Q: What does ML-r2SCAN shifted to the HSE06 gap give for RbAcHgO3 [C2/m]?
A: The long-wavelength birefringence is 0.160.

Q: What does ML-r2SCAN+U shifted to the HSE06 gap give for SrNiF5 (strontium nickel fluoride) [Immm]?
A: The long-wavelength birefringence is 0.156.

Q: What does ML-r2SCAN+rVV10 shifted to the HSE06 gap give for Fr4Li2Pd3Br16Cl2 [P63mc]?
A: The long-wavelength birefringence is 0.033.

Q: What does ML-r2SCAN+rVV10 shifted to the HSE06 gap give for NaSr2RhS4 (sodium strontium rhodium sulfide) [P2/m]?
A: The long-wavelength birefringence is 0.34.

Task: estimate the ML-r2SCAN shifted to the HSE06 gap result for ordered AgSn0.5Ge0.5S2 [I-42m].
Answer: long-wavelength birefringence 0.168

Task: estimate the ML-r2SCAN+U shifted to the HSE06 gap result for BaMgVF6 (barium magnesium vanadium fluoride) [C2].
Answer: long-wavelength birefringence 0.0069

Q: What does ML-r2SCAN shifted to the HSE06 gap with spin–orbit coupling give for SrCaUO5 [C2/c]?
A: The long-wavelength birefringence is 0.057.

Task: estimate the ML-r2SCAN+rVV10 shifted to the HSE06 gap result for PbOsBr6 (lead osmium bromide) [C2/c].
Answer: long-wavelength birefringence 0.250

Task: estimate the ML-r2SCAN shifted to the HSE06 gap result for Y24V2O41 [P222].
Answer: long-wavelength birefringence 0.0155

Q: What does ML-r2SCAN+rVV10 shifted to the HSE06 gap give for GeH7S7O4 [C222]?
A: The long-wavelength birefringence is 0.181.

Q: What does ML-r2SCAN+rVV10 shifted to the HSE06 gap give for C4H12O3Ba [P21/c]?
A: The long-wavelength birefringence is 0.0183.

Q: What does ML-r2SCAN shifted to the HSE06 gap give for Ca2Cu3BiAuSeO6 [Ima2]?
A: The long-wavelength birefringence is 0.34.

Q: What does ML-r2SCAN+U shifted to the HSE06 gap give for CaCrBr2O7 [P21/c]?
A: The long-wavelength birefringence is 0.181.

Q: What does ML-r2SCAN shifted to the HSE06 gap give for AgZnRhF6 (silver zinc rhodium fluoride) [P-31c]?
A: The long-wavelength birefringence is 0.027.

Q: What does ML-r2SCAN+rVV10 shifted to the HSE06 gap give for C18H12Y2O14 [P-1]?
A: The long-wavelength birefringence is 0.29.

Task: estimate the ML-r2SCAN shifted to the HSE06 gap result for Zn12W11TeO48 [C2].
Answer: long-wavelength birefringence 0.095